Output of a DFT surrogate

With ML-r2SCAN, we obtain for Sc6CuNi2As6 (P63mc) a cohesive energy (E_coh) of 4.9 eV atom⁻¹. With ML-r2SCAN, we obtain for triclinic Bi25 In27 O1 (P1) a Drude plasma energy (maximum over directions) of 2.6 eV.